Neural-network predictions for known or invented materials (not simulated directly).

With ML-DFT-r2SCAN, we obtain for CdCrO4 (C2/m) a total infrared absorption intensity of 3732 km/mol.
Calculations on pyrochlore Er$_{2}$Pt$_{2}$O$_{7}$ with ML-r2SCAN+U and HSE06 yield a total infrared absorption intensity of 6134 km/mol.
With ML-DFT-r2SCAN, we obtain for Hg$_{3}$AsS$_{4}$Cl (P6$_{3}$mc) a total infrared absorption intensity of 2219 km/mol.
Calculations on TlP$_{3}$O$_{9}$ (P$\bar{1}$) with ML-DFT-r2SCAN yield a total infrared absorption intensity of 10811 km/mol.
With ML-r2SCAN+rVV10 and r2SCAN, we obtain for tetragonal SiBTe₆ (No. 76) a total infrared absorption intensity of 1858 km/mol.
Calculations on AgTbSe$_{2}$ (R$\bar{3}$m) with ML-r2SCAN+rVV10 and r2SCAN yield a total infrared absorption intensity of 912 km/mol.
Calculations on K$_{18}$Be$_{3}$InSe$_{13}$ (P6$_{3}$mc) with ML-r2SCAN+rVV10 and r2SCAN yield a total infrared absorption intensity of 4399 km/mol.
With ML-PBEsol+U, we obtain for EuTmNaS3 (Cmcm) a total infrared absorption intensity of 1899 km/mol.
Calculations on CaNi$_{4}$O$_{8}$ (R$\bar{3}$m) with ML-PBEsol+U yield a total infrared absorption intensity of 7269 km/mol.
With ML-r2SCAN and PBEsol+U, we obtain for CaU$_{2}$O$_{6}$ (P$\bar{3}$1m) a total infrared absorption intensity of 9262 km/mol.
Calculations on Zn$_{2}$(SeO$_{4}$)(SO$_{3}$) (P2$_{1}$) with ML-DFT-r2SCAN yield a total infrared absorption intensity of 5832 km/mol.
Calculations on Rb2LiTlCl6 (R-3m) with ML-r2SCAN+rVV10 and r2SCAN yield a total infrared absorption intensity of 1578 km/mol.
Calculations on Li2CoW2S8 (P-1) with ML-r2SCAN+U and HSE06 yield a total infrared absorption intensity of 3086 km/mol.
Calculations on RbCdI3 (Pnma) with ML-r2SCAN+rVV10 and r2SCAN yield a total infrared absorption intensity of 351 km/mol.
Calculations on GaTaO4 (C2/m) with ML-DFT-r2SCAN yield a total infrared absorption intensity of 6752 km/mol.
Calculations on Ga$_{2}$V$_{2}$O$_{7}$ (C2/c) with ML-r2SCAN+U and HSE06 yield a total infrared absorption intensity of 12789 km/mol.
Calculations on MgB$_{16}$N$_{16}$ (P3m1) with ML-DFT-r2SCAN yield a total infrared absorption intensity of 24277 km/mol.
With ML-r2SCAN+rVV10 and r2SCAN, we obtain for AgTaO(SnO$_{3}$)$_{2}$ (Cmcm) a total infrared absorption intensity of 11179 km/mol.
With ML-DFT-r2SCAN, we obtain for Rb$_{2}$LiAsO$_{4}$ (Cmc2$_{1}$) a total infrared absorption intensity of 2885 km/mol.
Calculations on Cs$_{2}$MgTiS$_{4}$ (I$\bar{4}$2m) with ML-DFT-r2SCAN yield a total infrared absorption intensity of 2667 km/mol.
With ML-DFT-r2SCAN, we obtain for Na$_{4}$YNbO$_{6}$ (C2) a total infrared absorption intensity of 8497 km/mol.
Calculations on K3Sc2Fe10Pb3Cl40 (P1) with ML-r2SCAN+U+rVV10 and HSE06 yield a total infrared absorption intensity of 6233 km/mol.
With ML-DFT-r2SCAN, we obtain for Mg$_{2}$CdS$_{3}$ (C222$_{1}$) a total infrared absorption intensity of 2150 km/mol.
Calculations on SrLuBP$_{2}$O$_{8}$(OH)$_{2}$ (C2/c) with ML-r2SCAN+U and HSE06 yield a total infrared absorption intensity of 12935 km/mol.
Calculations on RbVO$_{2}$(HPO$_{4}$) (Pbca) with ML-DFT-r2SCAN yield a total infrared absorption intensity of 10462 km/mol.
With ML-r2SCAN+rVV10 and r2SCAN, we obtain for Ga$_{7}$Te$_{10}$ (R32) a total infrared absorption intensity of 2416 km/mol.
Calculations on Ce$_{2}$Gd$_{4}$NiO$_{12}$ (P$\bar{1}$) with ML-DFT-r2SCAN yield a total infrared absorption intensity of 19967 km/mol.
With ML-DFT-r2SCAN, we obtain for Ca$_{3}$HfZr$_{2}$N$_{6}$ (P$\bar{1}$) a total infrared absorption intensity of 25411 km/mol.
Calculations on Na3AlF6 (Pna21) with ML-DFT-r2SCAN yield a total infrared absorption intensity of 2146 km/mol.
Calculations on Ca$_{3}$In$_{4}$Ga$_{2}$As$_{6}$ (I2$_{1}$3) with ML-DFT-r2SCAN yield a total infrared absorption intensity of 4899 km/mol.
With ML-DFT-r2SCAN, we obtain for CaBiGaDy$_{2}$O$_{7}$ (Cmm2) a total infrared absorption intensity of 9609 km/mol.
With ML-DFT-r2SCAN, we obtain for Th$_{2}$(CN$_{2}$)N$_{2}$ (I4/mmm) a total infrared absorption intensity of 13680 km/mol.